Output of a DFT surrogate for known or invented materials

ML-r²SCAN with HSE06 band edges predicts that F on Te's site in RuTe2 in Pnnm (remark: further charges may be stable) has a (1+/0) defect level above the top of the valence band of 0.12 eV.